Li1 Se2 Tl1 Zn1 (0001) (P3m1, #156)
functional: ML-r2SCAN meta-GGA
azimuthally averaged tensile surface stress: 0.2 N/m

Sc2NbGaB8 (P6/mmm)
functional: ML-r2SCAN meta-GGA
largest intraband plasma frequency: 4.7 eV

PtIr4 (I4/m)
functional: ML-r2SCAN meta-GGA
interband ε_2 at 1 eV: 64

Au2 Hf4 Sc1 Sn8 Ti1 (Fmmm, #69)
functional: ML-r2SCAN meta-GGA
cohesive energy: 4.5 eV/atom